Surrogate-model predictions

InGaZnO4 in P2/m, Ca on Zn's site next to Ca on Zn's site, an ordered alloy; surrogate DFT-HSE06 (remark: shallow levels aren't counted); charge-state transition level (1+/0) referenced to the VBM: 0.15 eV
boron nitride in #216, F–Sn complex (F_N–Sn_B); ML-predicted DFT-HSE06; binding energy E_b (E_F at midgap, energy cost of separating the pair): 1.06 eV
α-quartz silicon(IV) oxide, Mg–C complex (Mg_Si–C_i); ML-DFT-HSE06 (remark: shallow levels aren't counted); charge-state transition level (0/1-) referenced to the VBM: 3.74 eV
anatase TiO2 in I41/amd, Se on O's site next to interstitial Fe; ML-DFT-HSE06; binding energy E_b (neutral pair from neutral constituents, energy cost of separating the pair): 0.04 eV
zinc-blende boron monoarsenide, vacancy-assisted diffusion of substitutional Sr on B sites, q=-4; ML-estimated DFT-r2SCAN; migration barrier: 3.81 eV
β-gallium sesquioxide, interstitial B (B_i) diffusion, q=+1; ML-estimated DFT-r2SCAN; migration barrier: 1.36 eV
2H-tungsten(IV) sulfide, Cd–Hf complex (Cd_W–Hf_W); ML-DFT-HSE06; binding energy E_b (E_F at the CBM, energy cost of separating the pair): -1.63 eV
fcc platinum, vacancy-assisted diffusion of substitutional Cl on Pt sites; ML-estimated DFT-r2SCAN; migration barrier: 0.79 eV
cubic gallium monoarsenide, Mn–Mn complex (Mn_Ga–Mn_Ga); estimated DFT-HSE06; binding energy E_b ((Mn_Ga-Mn_Ga)[1-] formed from Mn_Ga[1-] + Mn_Ga[0], energy cost of separating the pair): 0.26 eV
sphalerite zinc telluride, Ta–H complex (Ta_Zn–H_i); ML-predicted DFT-HSE06; binding energy E_b ((Ta_Zn-H_i)[0] formed from Ta_Zn[1+] + H_i[1-], energy cost of separating the pair): 0.75 eV
rutile tin(IV) oxide, Ca–Sr complex (Ca_Sn–Sr_Sn); ML-predicted DFT-HSE06; binding energy E_b (neutral pair from neutral constituents, energy cost of separating the pair): 1.92 eV
HfO2 in Pca21, Sc on Hf's site next to W on Hf's site; ML-DFT-HSE06; binding energy E_b ((Sc_Hf-W_Hf)[2+] formed from Sc_Hf[0] + W_Hf[2+], energy cost of separating the pair): 0.18 eV
4H-carborundum in #186, Li–Mn complex (Li_i–Mn_i); estimated DFT-HSE06; binding energy E_b (E_F at the CBM, energy cost of separating the pair): 1.2 eV
C in Fd-3m, O on C's site next to interstitial Cl; ML-DFT-HSE06; binding energy E_b ((O_C-Cl_i)[0] formed from O_C[0] + Cl_i[0], energy cost of separating the pair): 4.46 eV
MgO in Fm-3m, Fe on Mg's site next to interstitial Na; ML-estimated DFT-HSE06; binding energy E_b (neutral pair from neutral constituents, energy cost of separating the pair): 1.27 eV
α-quartz germanium(IV) oxide, P–Mn complex (P_Ge–Mn_i); ML-estimated DFT-HSE06; binding energy E_b (neutral pair from neutral constituents, energy cost of separating the pair): 1.88 eV